Machine-learning estimates for possibly hypothetical materials (not first-principles results).

With ML-r2SCAN+rVV10, we obtain for Mn3Co2Cu10Se15 in I-43m a predicted electronic band gap of 0.00 eV.

With ML-r2SCAN+U, we obtain for MnV$_3$Cl$_8$ in P$\bar{3}$m1 a predicted electronic band gap of 3.07 eV.